Within ML-r2SCAN, tetragonal Sc₃Y₆O₂ in I4/mmm is found to have an A_U of 0.60.
Within ML-r²SCAN shifted to the HSE06 gap, cubic YBa₂SbO₆ in Fm-3m is found to have an ideal PCE at 0.5 μm absorber thickness (direct transitions only) of 0.0 %.